Neural-network predictions for known or invented materials (not calculations).

Calculations on Os₁₁RhSi₁₂ (P3, no. 143) with ML-r2SCAN, quasi-harmonic to first order yield a direction-averaged linear expansion coefficient α_L(300 K) computed with the r2SCAN functional of 4.0 ppm/°C.
With ML-r2SCAN, quasi-harmonic to first order, we obtain for Fe₂PdSn (F-43m, no. 216) a direction-averaged linear expansion coefficient α_L(300 K) computed with the r2SCAN functional of 15.3 ppm/°C.
Calculations on Ta₂V₄Ag₂Au (Pnma, no. 62) with ML-r2SCAN, quasi-harmonic to first order yield a direction-averaged linear expansion coefficient α_L(300 K) computed with the r2SCAN functional of 10.3 ppm/°C.
Calculations on MoPd₄Cu (Pmmm, no. 47) with ML-r2SCAN+rVV10 yield a direction-averaged coefficient of linear thermal expansion (CLTE) at 300 K of 10.9 ppm/°C.
With ML-r2SCAN, quasi-harmonic to first order, we obtain for La₃Tl₄Hg₂Pd₁₅ (I4/mmm, no. 139) a direction-averaged linear expansion coefficient α_L(300 K) computed with the r2SCAN functional of 15.5 ppm/°C.
Calculations on Nb₁₈Si₂Pt₃C₈ (R3m, no. 160) with ML-r2SCAN+rVV10, quasi-harmonic to first order yield a direction-averaged linear expansion coefficient α_L(300 K) computed with the r2SCAN functional of 5.9 ppm/°C.
With ML-r2SCAN, quasi-harmonic to first order, we obtain for AcNi5 (P6/mmm) a direction-averaged linear expansion coefficient α_L(300 K) computed with the r2SCAN functional of 11.5 ppm/°C.
Calculations on BeZnGa₂As₂Te₂ (P2, no. 3) with ML-DFT (r2SCAN) yield a direction-averaged coefficient of linear thermal expansion (CLTE) at 300 K of 7.6 ppm/°C.